Calculated results with some random noise added

compound  space group  case  theory  remark  neutral-state association energy [eV]
polar orthorhombic HfO2  Pca21  interstitial H adjacent to the V_O defect  approximate HSE06  the atom fills the vacancy  2.67